Formula & Symmetry & Theory & Result \\
\hline
C₅H₄CdN₂O₅ & P2₁/c & ML-r2SCAN+rVV10 shifted to the HSE06 gap & ideal solar cell efficiency for a 0.5 μm thick absorber with direct absorption only 0 % \\
CaIr₃Pd₂ & P6/mmm & ML-DFT-r2SCAN & intensity reflection coefficient at 650 nm 70 % \\
MgNiZn₂ & I4/mmm & ML-DFT-r2SCAN & lowest Drude plasma frequency 5.4 eV \\
NH4Li(H2PO4)2 & P21/c & ML-r2SCAN+SOC & bandgap (r2SCAN, SOC included) 6.3 eV \\